Estimates, from a fitted model

compound | ML-estimated bulk modulus [GPa]
Mo3Ge0.81Si0.09, 250
Ti1.3Ta3.7AlC4, 240
Mg6InAs5, 50
SrAl12O19, 210
Zn0.87Fe0.13O, 140
Ni3Bi7ClO13, 66
CaRu2O6, 100
AlF22Rb7Sn3, 26